A fitted model's guesses for materials that may not exist.

orthorhombic Ba2ZnBi2(011) contacted by fluorite-type PtIn2(111) by ML-r2SCAN+rVV10 with HSE06 band edges (remark: this method failed a lab check) -> Ec − EF at the interface 0.31 eV
Mg3Be on amorphous HfSiO4 by ML-r2SCAN meta-GGA (remark: a learned potential made the glass) -> unrelaxed W_sep 1.48 J/m^2
CaZr20Nb6N27 in C2/m, #12, neutral vacant N site, nitrogen-rich environment by ML-r2SCAN meta-GGA -> ΔEf 1.43 eV
Ca6In6Ga5 in I4mm by ML-r2SCAN meta-GGA -> ωp 2.89 eV
Sc3Pt4Al in P4/mmm by ML-DFT (PBEsol) -> formation energy -1.16 eV per atom
Ir in Fm-3m, dilute Se solute by ML-r2SCAN meta-GGA -> enthalpy of dissolution of the solute from its elemental form 2.83 eV
MoPt2Si3 on CdSe(10-10) by ML-r2SCAN meta-GGA -> interfacial energy γ 0.96 J/m^2
Sn(100) bonded to MgSiN2(100) (β-NaFeO2 type) by ML-r2SCAN+rVV10 with HSE06 band edges -> Ec − EF at the interface 3.16 eV
I4/mcm Zr2Ni(110) on Fm-3m PtSn2(111) by ML-r2SCAN+rVV10 (remark: this method failed a lab check) -> work per unit area to separate the interface into two free surfaces 2.86 J/m^2
(001)-oriented Pd3Zn surface in I4/mmm, #139 by ML-r2SCAN meta-GGA -> vacuum work function 4.72 eV
Hg0.25Zn0.75Se/In0.5625Al0.4375As on InP(001) by ML-HSE06+SOC (remark: this method failed a lab check) -> VBO (Hg0.25Zn0.75Se − In0.5625Al0.4375As) -0.34 eV
bilayer PdI2O6 by ML-r2SCAN+rVV10 (remark: this method failed a lab check) -> energy per unit area required to separate the layers 0.803 J/m^2
Fr2Cd3Cl8 in C2/m, #12 by ML-HSE06 hybrid DFT -> estimated band-gap energy 4.92 eV
amorphous titanium aluminum oxynitride (Ti0.58Al0.42O0.99N0.533) by ML-r2SCAN with HSE06's shift (remark: a learned potential made the glass; this method failed a lab check) -> estimated optical band gap (Tauc) 3.32 eV
(Ge,Dy)Ox-inserted amorphous SiO2/HfO2 (inserted cations: 50% Ge, 50% Dy) by ML-r2SCAN meta-GGA (remark: a learned potential made the glass; this method failed a lab check; the HfO2 is largely crystalline) -> Vth shift -0.198 V
a-ZrO1.22N0.52/Si gate stack by ML-r2SCAN with hybrid band edges (remark: a learned potential made the glass; this method failed a lab check) -> ΔEc (barrier for electrons) 0.61 eV
amorphous silicon yttrium oxynitride (Si0.7Y0.3O1.392N0.306) by ML-r2SCAN meta-GGA (remark: a learned potential made the glass) -> ΔE_form -2.80 eV per atom
C16H18Cl2O4 in P-1 by ML-HSE06 hybrid DFT -> estimated band-gap energy 4.42 eV
NdZn3Pb in I4mm, #107 by ML-r2SCAN meta-GGA -> formation energy -0.35 eV per atom
RaBaPt in P3m1, #156 by ML-r2SCAN+rVV10 -> ωp 2.35 eV
Al3V18In3GaBi9Se6 in P1, #1 by ML-r2SCAN meta-GGA -> incompressibility 50.0 GPa
(102)-oriented Fe2Ba4GaSi surface in P4/mmm, #123 by ML-r2SCAN meta-GGA -> surface energy 0.43 J/m^2
Zr in Fm-3m, dilute Sc solute by ML-r2SCAN meta-GGA -> enthalpy of dissolution of the solute from its elemental form 0.10 eV
Wadsley–Roth Nb9O21(PO4) in I-4, #82 by ML-HSE06 hybrid DFT -> estimated band-gap energy 3.68 eV
a-Se0.44Ga0.28Te0.2Ge0.08 by ML-r2SCAN with HSE06's shift (remark: a learned potential made the glass; this method failed a lab check) -> estimated optical band gap (Tauc) 1.13 eV
amorphous lanthanum silicon titanium oxynitride (La0.68Si0.25Ti0.07O1.207N0.302) by ML-HSE06 hybrid DFT (remark: a learned potential made the glass) -> estimated energy gap including band tails 3.97 eV
amorphous Hf29Ta24La24Nb23 oxide by ML-r2SCAN+rVV10 (remark: a learned potential made the glass) -> per-atom formation energy -3.39 eV per atom
(0001)-oriented Sr3NiW2O9 surface in P63/mmc, #194, from the bulk band edges by ML-HSE06 hybrid DFT -> ionization potential (IP) 3.62 eV
GaP3N6 in P6/mmm by ML-r2SCAN+rVV10 -> effective mass of holes 1.37 m_0
(11-21)-oriented DyRhIn surface in P-62m, #189 by ML-r2SCAN meta-GGA -> surface energy 1.18 J/m^2
amorphous silicon calcium yttrium oxynitride (Si0.62Ca0.25Y0.13O1.045N0.427) by ML-r2SCAN meta-GGA (remark: a learned potential made the glass) -> static k value 9.8
P6222 NbSi2(0001) on Fd-3m C(111) by ML-r2SCAN+rVV10 (remark: this method failed a lab check) -> work per unit area to separate the interface into two free surfaces 5.36 J/m^2